Surrogate-model predictions

compound	functional	remark	work of separation [J/m²]
cubic ScNiBi(110) covered by cubic Al(100)	ML-estimated r²SCAN+rVV10	this method failed a lab check: work of separation	1.88
I-43m Pd16S7(110) on F-43m SiC(110)	ML-estimated r²SCAN+rVV10	this method failed a lab check: work of separation	3.07
cubic TaC(100) covered by hexagonal Ti$_2$InN(0001)	ML-estimated r²SCAN+rVV10	-	3.94
R-3c IrF3(10-14) on P-31m CdAs2O6(10-10)	ML-estimated r²SCAN+rVV10	-	2.07
Pmmn Cu3Sn(100) on Fm-3m Co2MnSi(110)	ML-estimated r²SCAN+rVV10	-	3.08
orthorhombic Ba$_2$In$_2$O$_5$(100) covered by hexagonal Cd(10$\bar{1}$1)	ML-estimated r²SCAN+rVV10	this method failed a lab check: work of separation	2.08
hexagonal MoSe$_2$(0001) covered by rhombohedral KTbS$_2$(10$\bar{1}$4)	ML-estimated r²SCAN+rVV10	-	0.29
monoclinic As$_2$Te$_3$(100) covered by orthorhombic MoP$_2$(010)	ML-estimated r²SCAN+rVV10	this method failed a lab check: work of separation	0.36
cubic Co$_2$MnSi(111) covered by hexagonal TaSi$_2$(10$\bar{1}$1)	ML-estimated r²SCAN+rVV10	-	4.65
MgB$_2$(10$\bar{1}$1)/CuZn(110) interface	ML-estimated r²SCAN+rVV10	this method has passed no lab check, and failed one on pairs that react	2.42
tetragonal CuAl$_2$(110) covered by hexagonal YCu$_5$(11$\bar{2}$1)	ML-estimated r²SCAN+rVV10	-	2.88
hexagonal PdTe(0001) covered by cubic PtAl(111)	ML-estimated r²SCAN+rVV10	-	3.11
Pm-3m YZn(110) on Pnma Sr3GeO(100)	ML-estimated r²SCAN+rVV10	this method failed a lab check: work of separation	1.05
Pm-3m Ni3Ge(111) on Im-3m V(110)	ML-estimated r²SCAN+rVV10	-	4.86
cubic YZn(100) covered by cubic TbHg(110)	ML-estimated r²SCAN+rVV10	-	2.38
rhombohedral Sr$_3$P$_2$O$_8$(01$\bar{1}$2) covered by tetragonal CoPt(100)	ML-estimated r²SCAN+rVV10	this method failed a lab check: work of separation	0.81